{"formula": "Sc₂GeSe₄(40-1)", "sg": "C2/m", "case": "from the bulk band edges", "xc": "ML-HSE06", "electron affinity (EA) [eV]": 4.08}